monolayer ZrS3 on Al(111) was studied in ML-r2SCAN+rVV10 with HSE06 band edges (remark: this method failed a lab check), where its φBn equals 0.08 eV.

Within ML-r2SCAN+rVV10, In0.27Si0.2P0.53 glass (remark: a learned potential made the glass) is found to have a Young's modulus of 64 GPa.

ZnSe/Al0.8125Ga0.1875As on GaAs(110) was studied in ML-HSE06+SOC (remark: this method failed a lab check), where its valence-band offset (ZnSe minus Al0.8125Ga0.1875As) equals -0.61 eV.

Within ML-r2SCAN+rVV10 with HSE06 band edges, monolayer PbI2 on Ta(100) (remark: this method failed a lab check) is found to have a φBn of 1.16 eV.

Within ML-DFT (r2SCAN), a (331)-oriented pyrochlore Ca2Ta2O7 surface is found to have a surface energy γ of 1.58 J/m2.

a pyrochlore La2Zr2O7(110)/monoclinic HfS3(001) stack was studied in ML-r2SCAN+rVV10 (remark: this method failed a lab check), where its work per unit area to separate the interface into two free surfaces equals 0.28 J/m2.

Within ML-DFT (r2SCAN), Al2RuO5 (Pnnm) is found to have a K0 of 175 GPa.

Within an ML model of a dielectric-dependent hybrid+SOC, the β-Ga1.5In0.5O3/β-Al1.25In0.25Ga0.5O3 interface grown on β-Al0.25In0.25Ga1.5O3(010) (remark: this method failed a lab check) is found to have a valence-band offset (β-In0.5Ga1.5O3 minus β-Al1.25In0.25Ga0.5O3) of 0.17 eV.

CaGe on InGaP2(001) was studied in ML-r2SCAN with HSE06 band edges (remark: this method failed a lab check), where its φBn equals 0.51 eV.

Within ML-r2SCAN+rVV10, amorphous Ge40Sb39Te17Se4 (remark: a learned potential made the glass) is found to have an energy of formation ΔEf of 0.11 eV atom⁻¹.

triclinic CaMg8Zn3Te12 (P1, no. 1) was studied in ML-r2SCAN+rVV10, where its E_form equals -0.93 eV atom⁻¹.

cubic Laves phase YNi2(111) deposited on ilmenite-type CaSnO3(0001) was studied in ML-r2SCAN+rVV10 with HSE06 band edges (remark: this method failed a lab check), where its φBn equals -0.21 eV.

Zr2GeO2 (I4/mmm) was studied in ML-DFT (r2SCAN), where its K0 equals 155 GPa.

Within ML-hybrid DFT (HSE06), Mn on Bi's site in Rb2EuMgBi2 (P-4m2) (remark: further charges may be stable) is found to have a (0/-) charge transition level above the VBM of 0.69 eV.

Within ML-DFT (r2SCAN), amorphous Fe54Si26B20 (remark: a learned potential made the glass; the modulus is about 15% above a fully relaxed glass's) is found to have a Young's modulus of 190 GPa.

a (001)-oriented monoclinic Ca2ZnP2 surface (P21/c, no. 14) (from the bulk band edges) was studied in ML-DFT (r2SCAN), where its VBM depth below vacuum equals 3.53 eV.

An interstitial H atom in cubic MgCd3Se4 (P-43m, no. 215) (in the growth environment that most promotes this defect) was studied in ML-r2SCAN+rVV10 with HSE06 band edges (remark: further charges may be stable), where its energy of defect formation with the Fermi level at the gap centre equals 1.56 eV.

monoclinic As2S3 (C2/m, no. 12) was studied in ML-r2SCAN and r2SCAN+rVV10, where its electronic contribution to the dielectric constant equals 11.9.

Within ML-DFT (r2SCAN), C3H4BrCdN3S (P21/c) (at 300 K) is found to have an isotopically pure lattice thermal conductivity of 0.81 W/(m·K).

a (001)-oriented orthorhombic Ti3NbZnGe7 surface (Imm2, no. 44) was studied in ML-DFT (r2SCAN), where its r2SCAN-calculated adsorption energy E_ads for H2O equals -0.51 eV.

A W atom occupying a Ta lattice site in monoclinic SrLaMgTaO6 (Pc, no. 7) was studied in ML-r2SCAN with HSE06 band edges (remark: further charges may be stable), where its (+/0) charge transition level above the VBM equals 4.01 eV.

Within ML-DFT (r2SCAN), a neutral O vacancy in CVO5 (C2/c) (O-rich) is found to have a defect formation enthalpy ΔHf of 1.05 eV.

Na0.68Si0.2Te0.12O0.98 glass was studied in ML-DFT (r2SCAN) (remark: a learned potential made the glass), where its DC dielectric constant equals 8.3.

the Ga0.8125In0.1875P/Ge0.84375Si0.15625 interface grown on GaAs(110) was studied in ML-HSE06+SOC (remark: this method failed a lab check), where its conduction-band offset (Si0.15625Ge0.84375 minus In0.1875Ga0.8125P) equals -0.24 eV.